# Neural-network predictions (not first-principles results)

At the ML-r2SCAN+rVV10 level, the (010) surface of KP (P212121) shows an ionization energy of 1.7 eV.
According to ML-r2SCAN, the (0001) surface of MgGe3C2 (P63/mmc) has an adsorption energy of OH by r2SCAN of -1.2 eV.
According to ML-r2SCAN, ScNbO3 (Pbca) has a shear modulus of 91 GPa.
At the ML-r2SCAN with HSE06 band edges level, a P-site vacancy (V_P) in CdIn4P4Se (R3m) (remark: further charges may be stable) shows a transition level above valence band (+1/0) of 1.0 eV.
At the ML-r2SCAN+rVV10 level, MnSn2Te3 (Pnma) shows a predicted band gap of 0.6 eV.
At the ML-r2SCAN+rVV10 level, amorphous Bi92Hf8 oxynitride with 12% N (remark: a learned potential made the glass) shows a Young's modulus of 46 GPa.
At the ML-r2SCAN level, Mg4Pt2InGa (P-6m2) shows a phonon-limited resistivity at 300 K of 12 μΩ cm.
According to ML-HSE06 with spin–orbit coupling, In0.0625Ga0.9375As/Al0.375Ga0.625As on GaAs0.375P0.625(001) (remark: this method failed a lab check) has an electron barrier from the first layer into the second of 0.2 eV.